Surrogate-model predictions for real and hypothetical materials (not simulated directly)

Calculations on GaTiN2 (Pnma) with ML-r2SCAN yield a bulk modulus of 215 GPa.
With ML-r2SCAN, we obtain for PtInF₆ (No. 2) an electronic permittivity by r2SCAN of 2.92.
With ML-r2SCAN, we obtain for a dilute Mn solute in Au (Fm-3m) a heat of solution from its element of -0.88 eV.
With ML-r2SCAN, we obtain for a (211)-oriented Ga₂Ge₇ surface (No. 215) a work function of 4.65 eV.
Calculations on amorphous Sb₀.₅₂Se₀.₃₉S₀.₀₉ with ML-r2SCAN (remark: a learned potential made the glass) yield a static dielectric constant of 31.4.
Calculations on Pm-3m Ni3Ge(110) on F-43m InP(110) with ML-r2SCAN+rVV10 (remark: this method failed a lab check) yield a work of separation of 3.03 J/m².
Calculations on La₂YScSb₄ (No. 10) with ML-r2SCAN+rVV10 yield an estimated band gap of 0.00 eV.
Calculations on a SiGe(110)/Li₃NbO₄(110) stack, fit 2 with ML-r2SCAN+rVV10 (remark: this method failed a lab check) yield a work of separation of 0.80 J/m².